Machine-learning estimates (not first-principles results).

formula & space group & method & result \\
\hline
CaLaAuPd & F-43m & ML-r2SCAN & free-carrier plasma frequency 5.2 eV \\
VCo6Ga5 & Cmmm & ML-r2SCAN & free-carrier plasma frequency 3.2 eV \\
monoclinic CaLaAsIr$_2$Pd$_3$ & C2 & ML-r2SCAN & free-carrier plasma frequency 2.6 eV \\
hexagonal Sc$_5$MgAl$_3$ & P6$_3$/mcm & ML-r2SCAN & free-carrier plasma frequency 2.4 eV \\
hexagonal ScAuZn$_4$ & P6/mmm & ML-r2SCAN & r2SCAN plasma frequency 5.5 eV \\
monoclinic FeCoB$_2$ & Cc & ML-r2SCAN & free-carrier plasma frequency 2.1 eV \\
orthorhombic LaSc$_2$Sb$_2$PPd$_9$ & Aea2 & an ML model of the bands' velocities (r²SCAN, with PBEsol's spin-orbit correction) & r2SCAN plasma frequency 2.7 eV \\
monoclinic Ba$_2$Co$_3$Cu$_4$AgGe$_5$ & Cm & ML-r2SCAN & free-carrier plasma frequency 2.5 eV \\
tetragonal Ce$_2$CoCu$_3$SiSn$_3$ & P4/nmm & ML-r2SCAN & free-carrier plasma frequency 2.9 eV \\
triclinic Al$_3$Au$_2$ & P$\bar{1}$ & ML-r2SCAN & free-carrier plasma frequency 5.8 eV \\
tetragonal ScPd$_{14}$Cu & P4/mmm & ML-r2SCAN & free-carrier plasma frequency 4.5 eV \\
triclinic Pt$_3$AuGa$_2$ & P1 & ML-r2SCAN & free-carrier plasma frequency 4.2 eV \\
MnAl2 & I41/amd & ML-r2SCAN & free-carrier plasma frequency 3.2 eV \\
tetragonal Ti$_4$Bi$_2$P & I4/mcm & ML-r2SCAN & free-carrier plasma frequency 2.0 eV \\
hexagonal WB$_2$ & P6/mmm & ML-r2SCAN & r2SCAN plasma frequency 8.9 eV \\
tetragonal Zr$_{10}$InAsPt$_5$Pb & P4mm & ML-r2SCAN & free-carrier plasma frequency 3.1 eV \\
monoclinic Zn$_2$Al & C2/m & ML-r2SCAN & free-carrier plasma frequency 9.7 eV \\
Y4Al2P & C2/m & ML-r2SCAN & free-carrier plasma frequency 2.4 eV \\
monoclinic Ba$_2$EuUO$_6$ & P2$_1$/c & ML-r2SCAN & free-carrier plasma frequency 0.3 eV \\
hexagonal YFe$_5$ & P6/mmm & ML-r2SCAN & free-carrier plasma frequency 4.4 eV \\
NiAgSb4 & P21/c & ML-r2SCAN & free-carrier plasma frequency 4.1 eV \\
cubic Li$_2$LaPb & Fm$\bar{3}$m & ML-r2SCAN & free-carrier plasma frequency 3.9 eV \\
cubic TiMnRhIr & F$\bar{4}$3m & ML-r2SCAN & free-carrier plasma frequency 2.8 eV \\
hexagonal Mg$_{16}$GaSi$_7$Ni$_4$Ag$_4$ & P$\bar{6}$m2 & ML-r2SCAN & free-carrier plasma frequency 4.0 eV \\
cubic NdTi & Pm$\bar{3}$m & ML-r2SCAN & free-carrier plasma frequency 3.5 eV \\
cubic Ti$_4$Co$_7$Si$_6$ & Im$\bar{3}$m & ML-r2SCAN & free-carrier plasma frequency 1.4 eV \\
monoclinic Y$_4$LaTe$_2$Se & P2/m & ML-r²SCAN+rVV10 & free-carrier plasma frequency 2.6 eV \\
Yb2RuOsO6 & C2/m & ML-r²SCAN, from the Fermi surface & average unscreened plasma frequency 1.1 eV \\
hexagonal TaFe$_2$Pt & P$\bar{6}$ & ML-r2SCAN & free-carrier plasma frequency 3.2 eV \\
tetragonal Mn$_5$Cu$_3$ & P4/mmm & ML-r2SCAN & free-carrier plasma frequency 4.2 eV \\
trigonal Y$_2$GaAg$_6$ & P$\bar{3}$m1 & ML-r2SCAN & free-carrier plasma frequency 4.4 eV \\
hexagonal SrFe$_2$In$_9$ & P6/mmm & ML-r2SCAN & free-carrier plasma frequency 2.5 eV \\